GdNaO8W2 [I-4] was studied in ML-r2SCAN shifted to the HSE06 gap, where its refractive index perpendicular to the c axis at 589 nm equals 2.06.
Be35NbO36 [P1] was studied in ML-r2SCAN and HSE06, where its largest squared thickness coupling factor equals 0.12 %.
A neutral Pd vacancy in PdCu3Si4 [P21/m] (Pd-rich) was studied in ML-DFT-r2SCAN, where its unrelaxed E_form equals 2.66 eV.
Within ML-DFT-r2SCAN, Al3CrSr [R-3m] is found to have a Young's modulus of 112 GPa.
Ba2Fe26PSn4 [I-4m2] was studied in ML-DFT-r2SCAN, where its solar absorptance α_s (opaque) equals 41.3 %.
HgK4Sb2 [R-3m] was studied in ML-DFT-HSE06, where its predicted E_g^dir equals 1.60 eV.
Ga3N5Sr3 [P-1] was studied in ML-DFT-r2SCAN, where its ρ_calc equals 5.35 g/cm^3.
AuSc3Se7Sn [C2/c] was studied in ML-DFT-HSE06, where its electronic polarizability α_e equals 51.7 Å³ per formula unit.
Within ML-DFT-r2SCAN, HgLaY3 [Imma] is found to have a ρ_calc of 6.49 g/cm^3.
Mg2SiO4 [Imma] was studied in ML-DFT-r2SCAN, where its highest lattice vibrational frequency equals 1015 1/cm.
O6Rb3Sr2U [C2/m] was studied in ML-r2SCAN+U, where its ν equals 0.271.
Within ML-DFT-r2SCAN, YNiSi2 [P21/m] is found to have a plasma frequency along the direction where it is lowest of 3.36 eV.